formula & theory & remark & result \\
\hline
KNbO$_{3}$/BaSnO$_{3}$ heterojunction on LaScO$_{3}$(001) & an ML model of a dielectric-dependent hybrid+SOC & this method failed a lab check & conduction band offset (BaSnO$_{3}$ relative to KNbO$_{3}$) 0.06 eV \\
K0.5Na0.5SbO3/PbTiO3 on K0.5Na0.5NbO3(001) & an ML model of a dielectric-dependent hybrid+SOC & this method failed a lab check & conduction band offset (PbTiO$_{3}$ relative to K$_{0.5}$Na$_{0.5}$SbO$_{3}$) 1.97 eV \\
YInO3/Ba0.5Pb0.5TiO3 on KTaO3(001) & an ML model of a dielectric-dependent hybrid+SOC & this method failed a lab check & conduction band offset (Ba$_{0.5}$Pb$_{0.5}$TiO$_{3}$ relative to YInO$_{3}$) -1.55 eV \\
Ca$_{0.5}$Sr$_{0.5}$SnO$_{3}$/PbTiO$_{3}$ heterojunction on BiScO$_{3}$(001) & an ML model of a dielectric-dependent hybrid+SOC & this method failed a lab check & conduction band offset (PbTiO$_{3}$ relative to Sr$_{0.5}$Ca$_{0.5}$SnO$_{3}$) -0.39 eV \\
Pb$_{0.5}$Sr$_{0.5}$SnO$_{3}$/BiY$_{0.75}$Al$_{0.25}$O$_{3}$ heterojunction on BiScO$_{3}$(001) & an ML model of a dielectric-dependent hybrid+SOC & this method failed a lab check & conduction band offset (BiAl$_{0.25}$Y$_{0.75}$O$_{3}$ relative to Sr$_{0.5}$Pb$_{0.5}$SnO$_{3}$) 0.72 eV \\
Y$_{0.5}$La$_{0.5}$ScO$_{3}$/LaScO$_{3}$ heterojunction on LaInO$_{3}$(001) & an ML model of a dielectric-dependent hybrid+SOC & this method failed a lab check & conduction band offset (LaScO$_{3}$ relative to La$_{0.5}$Y$_{0.5}$ScO$_{3}$) -0.01 eV \\
LaGaO$_{3}$/NaSbO$_{3}$ heterojunction on KTa$_{0.75}$Nb$_{0.25}$O$_{3}$(001) & an ML model of a dielectric-dependent hybrid+SOC & this method failed a lab check & conduction band offset (NaSbO$_{3}$ relative to LaGaO$_{3}$) -3.24 eV \\
LaGaO$_{3}$/Na$_{0.5}$K$_{0.5}$NbO$_{3}$ heterojunction on CaTiO$_{3}$(001) & an ML model of a dielectric-dependent hybrid+SOC & this method failed a lab check & conduction band offset (K$_{0.5}$Na$_{0.5}$NbO$_{3}$ relative to LaGaO$_{3}$) -2.70 eV \\
PbHfO3/Sr0.5Pb0.5HfO3 on AgNbO3(001) & an ML model of a dielectric-dependent hybrid+SOC & this method failed a lab check & conduction band offset (Sr$_{0.5}$Pb$_{0.5}$HfO$_{3}$ relative to PbHfO$_{3}$) 0.83 eV \\
β-In$_{0.25}$Al$_{0.75}$GaO$_{3}$/β-Al$_{0.5}$In$_{0.25}$Ga$_{1.25}$O$_{3}$ heterojunction on β-Al$_{1.5}$Ga$_{0.5}$O$_{3}$(001) & an ML model of a dielectric-dependent hybrid+SOC & this method failed a lab check & conduction band offset (β-Al$_{0.5}$In$_{0.25}$Ga$_{1.25}$O$_{3}$ relative to β-Al$_{0.75}$In$_{0.25}$GaO$_{3}$) -0.26 eV \\
KNbO$_{3}$/PbTiO$_{3}$ heterojunction on LSAT(001) & an ML model of a dielectric-dependent hybrid+SOC & this method failed a lab check & conduction band offset (PbTiO$_{3}$ relative to KNbO$_{3}$) 0.59 eV \\
β-Ga$_{1.75}$In$_{0.25}$O$_{3}$/β-Ga$_{1.25}$Al$_{0.75}$O$_{3}$ heterojunction on β-AlGaO$_{3}$(010) & an ML model of a dielectric-dependent hybrid+SOC & this method failed a lab check & conduction band offset (β-Al$_{0.75}$Ga$_{1.25}$O$_{3}$ relative to β-In$_{0.25}$Ga$_{1.75}$O$_{3}$) 1.13 eV \\
SrGeO$_{3}$/La$_{0.5}$Y$_{0.5}$Sc$_{0.5}$Lu$_{0.5}$O$_{3}$ heterojunction on Sr$_{0.5}$Pb$_{0.5}$TiO$_{3}$(001) & an ML model of a dielectric-dependent hybrid+SOC & this method failed a lab check & conduction band offset (La$_{0.5}$Y$_{0.5}$Sc$_{0.5}$Lu$_{0.5}$O$_{3}$ relative to SrGeO$_{3}$) 3.95 eV \\
LaSc$_{0.75}$Al$_{0.25}$O$_{3}$/BaTiO$_{3}$ heterojunction on La$_{0.5}$Bi$_{0.5}$InO$_{3}$(001) & an ML model of a dielectric-dependent hybrid+SOC & this method failed a lab check & conduction band offset (BaTiO$_{3}$ relative to LaAl$_{0.25}$Sc$_{0.75}$O$_{3}$) -2.83 eV \\
β-In$_{0.5}$Al$_{1.5}$O$_{3}$/β-Ga$_{1.5}$In$_{0.5}$O$_{3}$ heterojunction on β-Al$_{0.75}$Ga$_{1.25}$O$_{3}$(010) & an ML model of a dielectric-dependent hybrid+SOC & this method failed a lab check & conduction band offset (β-In$_{0.5}$Ga$_{1.5}$O$_{3}$ relative to β-Al$_{1.5}$In$_{0.5}$O$_{3}$) -1.34 eV \\
NaSbO$_{3}$/SrSnO$_{3}$ heterojunction on BaTiO$_{3}$(001) & an ML model of a dielectric-dependent hybrid+SOC & this method failed a lab check & conduction band offset (SrSnO$_{3}$ relative to NaSbO$_{3}$) 1.53 eV \\
KTaO$_{3}$/BaGe$_{0.75}$Ti$_{0.25}$O$_{3}$ heterojunction on KTa$_{0.25}$Nb$_{0.75}$O$_{3}$(001) & an ML model of a dielectric-dependent hybrid+SOC & this method failed a lab check & conduction band offset (BaTi$_{0.25}$Ge$_{0.75}$O$_{3}$ relative to KTaO$_{3}$) -0.24 eV \\
Pb$_{0.5}$Sr$_{0.5}$ZrO$_{3}$/Na$_{0.5}$K$_{0.5}$TaO$_{3}$ heterojunction on BaSnO$_{3}$(001) & an ML model of a dielectric-dependent hybrid+SOC & this method failed a lab check & conduction band offset (K$_{0.5}$Na$_{0.5}$TaO$_{3}$ relative to Sr$_{0.5}$Pb$_{0.5}$ZrO$_{3}$) -1.50 eV \\
β-Ga$_{0.75}$Al$_{1.25}$O$_{3}$/β-Ga$_{2}$O$_{3}$ heterojunction on β-AlIn$_{0.25}$Ga$_{0.75}$O$_{3}$(010) & an ML model of a dielectric-dependent hybrid+SOC & this method failed a lab check & conduction band offset (β-Ga$_{2}$O$_{3}$ relative to β-Al$_{1.25}$Ga$_{0.75}$O$_{3}$) -1.32 eV \\
AgTaO$_{3}$/YInO$_{3}$ heterojunction on Ba$_{0.5}$Pb$_{0.5}$Sn$_{0.5}$Ti$_{0.5}$O$_{3}$(001) & an ML model of a dielectric-dependent hybrid+SOC & this method failed a lab check & conduction band offset (YInO$_{3}$ relative to AgTaO$_{3}$) 1.03 eV \\
CaSnO$_{3}$/Sr$_{0.5}$Pb$_{0.5}$Hf$_{0.75}$Sn$_{0.25}$O$_{3}$ heterojunction on Sr$_{0.5}$Pb$_{0.5}$TiO$_{3}$(001) & an ML model of a dielectric-dependent hybrid+SOC & this method failed a lab check & conduction band offset (Sr$_{0.5}$Pb$_{0.5}$Hf$_{0.75}$Sn$_{0.25}$O$_{3}$ relative to CaSnO$_{3}$) 0.56 eV \\
SrHfO$_{3}$/LaInO$_{3}$ heterojunction on LaScO$_{3}$(001) & an ML model of a dielectric-dependent hybrid+SOC & this method failed a lab check & conduction band offset (LaInO$_{3}$ relative to SrHfO$_{3}$) -0.83 eV \\
BaSnO$_{3}$/PbTi$_{0.25}$Zr$_{0.75}$O$_{3}$ heterojunction on KNbO$_{3}$(001) & an ML model of a dielectric-dependent hybrid+SOC & this method failed a lab check & conduction band offset (PbZr$_{0.75}$Ti$_{0.25}$O$_{3}$ relative to BaSnO$_{3}$) 1.02 eV \\
KSb$_{0.25}$Ta$_{0.75}$O$_{3}$/CaSn$_{0.75}$Hf$_{0.25}$O$_{3}$ heterojunction on SrTiO$_{3}$(001) & an ML model of a dielectric-dependent hybrid+SOC & this method failed a lab check & conduction band offset (CaHf$_{0.25}$Sn$_{0.75}$O$_{3}$ relative to KTa$_{0.75}$Sb$_{0.25}$O$_{3}$) 1.43 eV \\
CaZrO$_{3}$/CaSn$_{0.5}$Hf$_{0.5}$O$_{3}$ heterojunction on GdScO$_{3}$(001) & an ML model of a dielectric-dependent hybrid+SOC & this method failed a lab check & conduction band offset (CaHf$_{0.5}$Sn$_{0.5}$O$_{3}$ relative to CaZrO$_{3}$) 0.43 eV \\
BaSn$_{0.25}$Hf$_{0.75}$O$_{3}$/KNbO$_{3}$ heterojunction on PbSnO$_{3}$(001) & an ML model of a dielectric-dependent hybrid+SOC & this method failed a lab check & conduction band offset (KNbO$_{3}$ relative to BaHf$_{0.75}$Sn$_{0.25}$O$_{3}$) -2.96 eV \\
LaInO$_{3}$/BaSn$_{0.25}$Zr$_{0.75}$O$_{3}$ heterojunction on PbZr$_{0.75}$Ti$_{0.25}$O$_{3}$(001) & an ML model of a dielectric-dependent hybrid+SOC & this method failed a lab check & conduction band offset (BaZr$_{0.75}$Sn$_{0.25}$O$_{3}$ relative to LaInO$_{3}$) 0.32 eV \\
Y$_{0.5}$Bi$_{0.5}$Ga$_{0.25}$Lu$_{0.75}$O$_{3}$/AgNb$_{0.75}$Ta$_{0.25}$O$_{3}$ heterojunction on NaSbO$_{3}$(001) & an ML model of a dielectric-dependent hybrid+SOC & this method failed a lab check & conduction band offset (AgTa$_{0.25}$Nb$_{0.75}$O$_{3}$ relative to Y$_{0.5}$Bi$_{0.5}$Ga$_{0.25}$Lu$_{0.75}$O$_{3}$) -2.14 eV \\
BaGe$_{0.5}$Hf$_{0.5}$O$_{3}$/BiScO$_{3}$ heterojunction on PbSnO$_{3}$(001) & an ML model of a dielectric-dependent hybrid+SOC & this method failed a lab check & conduction band offset (BiScO$_{3}$ relative to BaHf$_{0.5}$Ge$_{0.5}$O$_{3}$) -1.74 eV \\
YIn$_{0.75}$Al$_{0.25}$O$_{3}$/SrZrO$_{3}$ heterojunction on KTaO$_{3}$(001) & an ML model of a dielectric-dependent hybrid+SOC & this method failed a lab check & conduction band offset (SrZrO$_{3}$ relative to YAl$_{0.25}$In$_{0.75}$O$_{3}$) 0.07 eV \\
SrHfO$_{3}$/SrTi$_{0.25}$Hf$_{0.75}$O$_{3}$ heterojunction on KTaO$_{3}$(001) & an ML model of a dielectric-dependent hybrid+SOC & this method failed a lab check & conduction band offset (SrHf$_{0.75}$Ti$_{0.25}$O$_{3}$ relative to SrHfO$_{3}$) -1.22 eV \\
Bi$_{0.5}$La$_{0.5}$InO$_{3}$/BiInO$_{3}$ heterojunction on PbSnO$_{3}$(001) & an ML model of a dielectric-dependent hybrid+SOC & this method failed a lab check & conduction band offset (BiInO$_{3}$ relative to La$_{0.5}$Bi$_{0.5}$InO$_{3}$) -0.37 eV \\